# Machine-learning estimates for known or invented materials (not simulated directly)

With ML-DFT (r2SCAN), we obtain for Mg8Zr15Bi4Ir2Os (No. 123) an elastic tensor component C44 of 51.2 GPa.
With ML-DFT (r2SCAN), we obtain for Y3Zn8Ga7AgPt4 (No. 12) an elastic tensor component C44 of 49.7 GPa.
With ML-DFT (r2SCAN), we obtain for Sr7Ca6La3Al8 (No. 160) an elastic tensor component C44 of 17.9 GPa.
With ML-DFT (r2SCAN), we obtain for HfAs (No. 221) an elastic tensor component C44 of 39.3 GPa.
With ML-DFT (r2SCAN), we obtain for Sc6CoAs2 (No. 189) an elastic tensor component C44 of 65.1 GPa.
With ML-DFT (r2SCAN), we obtain for SrLa2Co6Ge6 (No. 139) an elastic tensor component C44 of 63.2 GPa.
Calculations on Ba4Hf3Sn (No. 5) with ML-DFT (r2SCAN) yield an elastic tensor component C44 of 14.9 GPa.
Calculations on Mg4ZnSe5 (R3m) with ML-r2SCAN+rVV10 yield an elastic tensor component C44 of 15.0 GPa.
With ML-DFT (r2SCAN), we obtain for ErRu2B2C (No. 139) an elastic tensor component C44 of 47.0 GPa.
Calculations on Mn3Zn2Ge (No. 164) with ML-DFT (r2SCAN) yield an elastic tensor component C44 of 40.5 GPa.
With ML-DFT (r2SCAN), we obtain for V12Pt3Mo (No. 47) an elastic tensor component C44 of 91.3 GPa.
Calculations on Ni8Au (No. 139) with ML-DFT (r2SCAN) yield an elastic tensor component C44 of 122.4 GPa.
With ML-DFT (r2SCAN), we obtain for Mn9MgIn2 (No. 123) an elastic tensor component C44 of 70.8 GPa.
With ML-DFT (r2SCAN), we obtain for LaHfTaO6 (No. 49) an elastic tensor component C44 of 75.0 GPa.
With ML-DFT (r2SCAN), we obtain for Nb4Mo (No. 87) an elastic tensor component C44 of 25.9 GPa.
Calculations on N9H16O (No. 144) with ML-r2SCAN+rVV10 yield an elastic tensor component C44 of 10.0 GPa.
Calculations on Mg2Se3Zn2 (No. 12) with ML-DFT (r2SCAN) yield an elastic tensor component C44 of 26.9 GPa.
With ML-DFT (r2SCAN), we obtain for ZrTi4Ni5 (No. 123) an elastic tensor component C44 of 49.6 GPa.
Calculations on Mg2Co3Sn (No. 166) with ML-DFT (r2SCAN) yield an elastic tensor component C44 of 53.8 GPa.
With ML-DFT (r2SCAN), we obtain for Pd5Pt4In4 (No. 87) an elastic tensor component C44 of 56.3 GPa.
Calculations on Ca3TaIn4 (No. 166) with ML-DFT (r2SCAN) yield an elastic tensor component C44 of 36.3 GPa.
Calculations on Mo2S3F (No. 63) with ML-r2SCAN+U yield an elastic tensor component C44 of 20.2 GPa.
With ML-DFT (r2SCAN), we obtain for TaMnB (No. 51) an elastic tensor component C44 of 223.6 GPa.
With ML-DFT (r2SCAN), we obtain for Zr2Nb2GeP (No. 99) an elastic tensor component C44 of 88.2 GPa.
With ML-DFT (r2SCAN), we obtain for PrCr2Al20 (No. 164) an elastic tensor component C44 of 58.5 GPa.
Calculations on Sr4Sb2O (No. 139) with ML-DFT (r2SCAN) yield an elastic tensor component C44 of 26.7 GPa.
With ML-DFT (r2SCAN), we obtain for Ta3RuO (No. 152) an elastic tensor component C44 of 96.8 GPa.
With ML-DFT (r2SCAN), we obtain for EuIrGa2 (No. 63) an elastic tensor component C44 of 39.7 GPa.
Calculations on Sc5GaTe4 (I4/m) with ML-r2SCAN+rVV10 yield an elastic tensor component C44 of 26.2 GPa.
With ML-DFT (r2SCAN), we obtain for Ba2Pt2Sn (No. 15) an elastic tensor component C44 of 22.5 GPa.
Calculations on C10H8CdN6O2 (P1) with ML-r2SCAN+rVV10 yield an elastic tensor component C44 of 7.1 GPa.
With ML-DFT (r2SCAN), we obtain for La4Ti3Si2Pd3 (No. 147) an elastic tensor component C44 of 25.8 GPa.